Machine-learning estimates, not calculations

{"formula": "bixbyite In2O3", "sg": "Ia-3", "case": "C on In's site next to interstitial Fe", "xc": "ML-estimated HSE06", "remark": "shallow levels aren't counted", "transition level (+4/+3) above E_v [eV]": 0.51}
{"formula": "Sc2O3", "sg": "Ia-3", "case": "S migration by the vacancy mechanism, bixbyite, on O's site, paired with a vacancy of O, charge 0", "xc": "ML-estimated r²SCAN", "migration barrier [eV]": 3.06}
{"formula": "ZnO", "case": "F interstitial adjacent to Cu substituting for Zn (F_i–Cu_Zn)", "xc": "estimated HSE06", "remark": "shallow levels aren't counted", "donor level (+1/0) above E_v [eV]": 0.19}
{"formula": "La2O3", "sg": "P-3m1", "case": "diffusion of La-site Lu via La vacancies, hexagonal, q = -3", "xc": "surrogate r²SCAN", "migration barrier [eV]": 1.88}
{"formula": "GaAs", "case": "Zn substituting for Ga adjacent to Lu substituting for Ga (ZnGa–LuGa)", "xc": "ML-estimated HSE06", "binding energy for neutral defects (positive = bound) [eV]": 0.03}
{"formula": "MgO", "case": "Co interstitial adjacent to Sc substituting for Mg (Co_i–Sc_Mg)", "xc": "ML-estimated HSE06", "binding energy for (Sc_Mg–Co_i)^{+2} formed from Sc_Mg^{+1} + Co_i^{+1} (positive = bound) [eV]": -0.41}
{"formula": "GaSb", "case": "Ni interstitial adjacent to the H interstitial (Ni_i–H_i)", "xc": "surrogate HSE06", "remark": "shallow levels aren't counted", "transition level (+1/-1) above E_v [eV]": 0.42}
{"formula": "quartz-type GeO2", "case": "Sn substituting for Ge adjacent to Al substituting for Ge (SnGe–AlGe)", "xc": "estimated HSE06", "binding energy for Fermi level in the middle of the gap (positive = bound) [eV]": -0.05}
{"formula": "SiC", "sg": "P6_3mc", "case": "diffusion of interstitial Ru, 4H, q = +4", "xc": "ML-estimated r²SCAN", "migration barrier [eV]": 2.86}
{"formula": "β-Ga2O3", "sg": "C2/m", "case": "Fe substituting for Ga adjacent to Ag substituting for Ga (FeGa–AgGa)", "xc": "surrogate HSE06", "binding energy for neutral defects (positive = bound) [eV]": 0.24}
{"formula": "α-quartz SiO2", "sg": "P3_221", "case": "Be interstitial adjacent to Ga substituting for Si (Be_i–Ga_Si)", "xc": "ML-predicted HSE06", "binding energy for Fermi level at the valence band maximum (positive = bound) [eV]": 1.48}
{"formula": "anatase TiO2", "case": "Mg substituting for Ti adjacent to La substituting for Ti (MgTi–LaTi)", "xc": "surrogate HSE06", "binding energy for (La_Ti–Mg_Ti)^{+1} formed from La_Ti^{+1} + Mg_Ti^{0} (positive = bound) [eV]": 0.74}